Meanwhile, the ML-estimated lattice constant c of NaSm0.68Pr0.32EuH2O2 (I4/mmm, #139) is 1.34 nm.